ML-HSE06 + spin-orbit coupling gives an In0.625Al0.375As0.375P0.625/InAlAs (In content 43.75%) heterostructure on InP(110) (remark: this method failed a lab check) a valence band step from In0.4375Al0.5625As to In0.625Al0.375As0.375P0.625 of -0.12 eV.

ML-r²SCAN predicts that monoclinic MgFe2Sb2O8Cl2(100) (C2/m) has an ionization energy of 7.75 eV.

ML-r²SCAN+rVV10 gives CuPd(110) on Y2SiO5(001) (X2 oxyorthosilicate structure) (remark: this method failed a lab check) a reversible work per unit area to separate the interface into two free surfaces of 1.10 J/m2.

ML-r²SCAN+rVV10 predicts that PdSe2 monolayer supported on Pt(111) has an ideal work of separation (unrelaxed) of 1.78 J/m2.

ML-r²SCAN+rVV10 gives face-centered cubic Au(111) on cubic LaPt2(111), lattice match 2 (remark: this method failed a lab check) a work per unit area to separate the interface into two free surfaces of 2.94 J/m2.

ML-r²SCAN predicts that trigonal SrSc9Al15O38 (P-3) has a static dielectric constant κ of 17.6.

ML-r²SCAN+rVV10 with HSE06 band edges gives the body-centered cubic Ta(110)/triclinic CaGe2O5(10-1) interface (remark: this method failed a lab check) an electron barrier height of 0.86 eV.

ML-r²SCAN+rVV10 predicts that rhombohedral Sn4Bi (R-3m) has a plasma frequency of 8.61 eV.

ML-r²SCAN+rVV10 with HSE06 band edges gives the cubic LuPd(100)/orthorhombic GeSe(100) interface (remark: this method failed a lab check) an electron barrier height of 0.31 eV.

ML-PBEsol+U predicts that trigonal CaPdMnO6 (P312) has a static dielectric constant κ of 19.1.

ML-r²SCAN+rVV10 with HSE06 band edges predicts that the double perovskite Ca3WO6(10-1)/cubic OsSi(100) heterojunction has a valence band step from OsSi to Ca3WO6 of -3.60 eV.

ML-r²SCAN+rVV10 gives rhombohedral MoC2O4F6 (R-3m) a formation enthalpy of -1.99 eV/atom.

ML-r²SCAN predicts that orthorhombic La4Pr2Al3Si6Ni3 (Fmmm) has a shear modulus G of 56 GPa.

ML-r²SCAN+rVV10 gives arsenene monolayer supported on ZrN(100) an ideal work of separation (unrelaxed) of 1.34 J/m2.

ML-r²SCAN with HSE06's shift predicts that amorphous Ir76Sc24 oxide (remark: a learned potential made the glass; this method failed a lab check) has an estimated Tauc band gap of 3.71 eV.

ML-RPBE gives cubic HfFeCoGa(110) (F-43m) a RPBE adsorption energy of H of -0.87 eV.